Surrogate-model predictions

We ran estimated r²SCAN+rVV10 on SrPd2 (110) [Fd-3m] deposited on La3TaO7 (001) [Cmcm] (remark: this method failed a lab check: work of separation) and found that its W_sep is 1.4 J/m2.
When Cr2AlC (10-10) [P63/mmc] deposited on Ba2ZnN2 (110) [I4/mmm] is calculated with estimated r²SCAN+rVV10 (remark: this method failed a lab check: work of separation), the W_sep is 1.5 J/m2.
When Pm-3m YMg(100) on Pnma Ir3Si4(100) is calculated with estimated r²SCAN+rVV10, the W_sep is 3.9 J/m2.
When Er (0001) [P63/mmc] deposited on InI (001) [Cmcm] is calculated with estimated r²SCAN+rVV10 (remark: this method failed a lab check: work of separation), the W_sep is 1.7 J/m2.
We ran estimated r²SCAN+rVV10 on SrRuO3 (010) [Pnma] deposited on PrN (100) [Fm-3m] (remark: this method failed a lab check: work of separation) and found that its W_sep is 2.8 J/m2.
We ran estimated r²SCAN+rVV10 on Ir (001)/PtSi (011) (MnP type) (remark: this method has passed no lab check, and failed one on pairs that react) and found that its W_sep is 4.4 J/m2.
When Fm-3m KH(100) on R-3m RbYS2(10-11) is calculated with estimated r²SCAN+rVV10, the W_sep is 0.2 J/m2.
When Pm-3m NiAl(110) on R-3m BaTiF6(10-10) is calculated with estimated r²SCAN+rVV10 (remark: this method failed a lab check: work of separation), the W_sep is 0.4 J/m2.
We ran estimated r²SCAN+rVV10 on Pm-3m PrB6(111) on P63/mmc Be(0001) and found that its W_sep is 2.2 J/m2.
When Hf (0001) [P63/mmc] deposited on Mo2B (101) [I4/mcm] is calculated with estimated r²SCAN+rVV10, the W_sep is 5 J/m2.
We ran estimated r²SCAN+rVV10 on Ti2GaN (10-11) [P63/mmc] deposited on TaO2 (110) [P42/mnm] and found that its W_sep is 1.9 J/m2.
When BN (110) [F-43m] deposited on PbTe (110) [Fm-3m] is calculated with estimated r²SCAN+rVV10, the W_sep is 0.5 J/m2.
When Pbam Ru5Si3(010) on Fd-3m Si(110) is calculated with estimated r²SCAN+rVV10 (remark: this method failed a lab check: work of separation), the W_sep is 3.9 J/m2.
We ran estimated r²SCAN+rVV10 on MgAl2C2 (0001) [P-3m1] deposited on CaF2 (111) [Fm-3m] and found that its W_sep is 0.5 J/m2.
When Ti3AlN (100) [Pm-3m] deposited on HfTe3 (001) [P21/m] is calculated with estimated r²SCAN+rVV10, the W_sep is 1.6 J/m2.
When YI3 (0001) [R-3] deposited on RbNdO2 (0001) [R-3m] is calculated with estimated r²SCAN+rVV10, the W_sep is 0.2 J/m2.